Estimated by a model fitted to DFT

* film of YSi2(101) [I4_1/amd] on ZnGa2Se4(001) [I-4]: estimated r2SCAN+rVV10 (remark: this method failed a lab check: work of separation) W_sep 1.84 J/m^2
* Pnma PtSi(011) on P4/mmm FePt(101): estimated r2SCAN+rVV10 W_sep 2.92 J/m^2
* film of NbB2(11-20) [P6/mmm] on Ir(111) [Fm-3m]: estimated r2SCAN+rVV10 W_sep 4.65 J/m^2
* film of HgIn(01-12) [R-3m] on La2O3(01-11) [P-3m1]: estimated r2SCAN+rVV10 (remark: this method failed a lab check: work of separation) W_sep 0.7 J/m^2
* film of NbC(100) [Fm-3m] on Tl2PtCl6(100) [Fm-3m]: estimated r2SCAN+rVV10 (remark: this method failed a lab check: work of separation) W_sep 0.51 J/m^2
* P63/mmc Dy(0001) on Imma BaAg2(112): estimated r2SCAN+rVV10 W_sep 1.84 J/m^2
* Fm-3m HfN(100) on Pm-3m VRh3(100): estimated r2SCAN+rVV10 W_sep 3.67 J/m^2
* film of SrZrO3(110) [Pm-3m] on Co3O4(110) [Fd-3m]: estimated r2SCAN+rVV10 W_sep 2.57 J/m^2
* film of CaF2(111) [Fm-3m] on KLaO2(0001) [R-3m]: estimated r2SCAN+rVV10 W_sep 0.26 J/m^2
* film of ScRh3(100) [Pm-3m] on ScGe2(010) [Cmcm]: estimated r2SCAN+rVV10 W_sep 5.14 J/m^2
* film of Ag2F(10-10) [P-3m1] on PbO(100) [Pbcm]: estimated r2SCAN+rVV10 (remark: this method failed a lab check: work of separation) W_sep 0.7 J/m^2
* film of PtSe2(0001) [P-3m1] on Zr2Se(010) [Pnnm]: estimated r2SCAN+rVV10 W_sep 2.18 J/m^2
* Pm-3m AuZn(100) on P63/mmc C(0001): estimated r2SCAN+rVV10 W_sep 0.44 J/m^2
* P6/mmm ScB2(11-20) on P63/mmc Ti(10-11): estimated r2SCAN+rVV10 W_sep 4.48 J/m^2
* Pm-3m UO3(100) on F-43m InAs(110): estimated r2SCAN+rVV10 W_sep 0.6 J/m^2
* film of InSb(110) [F-43m] on NaCl(110) [Fm-3m]: estimated r2SCAN+rVV10 W_sep 0.21 J/m^2
* I4/mmm In(101) on P-4m2 CdZnTe2(100) [zincblende (110)]: estimated r2SCAN+rVV10 (remark: this method failed a lab check: work of separation) W_sep 0.48 J/m^2
* Cu(111) bonded to Ti-ended Ti2SnC(0001): estimated r2SCAN+rVV10 (remark: this method has passed no lab check, and failed one on pairs that react) W_sep 4.16 J/m^2
* Al(111) on OsB2(210) (ruthenium diboride structure): estimated r2SCAN+rVV10 (remark: this method has passed no lab check, and failed one on pairs that react) W_sep 2.62 J/m^2
* film of Au(110) [Fm-3m] on KCl(100) [Fm-3m]: estimated r2SCAN+rVV10 (remark: this method failed a lab check: work of separation) W_sep 0.42 J/m^2
* film of LaCuO2(01-12) [R-3m] on TiPtGe(110) [F-43m]: estimated r2SCAN+rVV10 W_sep 1.67 J/m^2
* film of FeAl3Si2(001) [Pbcn] on Nb(110) [Im-3m]: estimated r2SCAN+rVV10 W_sep 3.96 J/m^2
* film of WC(10-10) [P-6m2] on MgAl2C2(0001) [P-3m1]: estimated r2SCAN+rVV10 (remark: this method failed a lab check: work of separation) W_sep 2.16 J/m^2
* P6/mmm CoSn(0001) on Fm-3m GdSb(100): estimated r2SCAN+rVV10 W_sep 2.25 J/m^2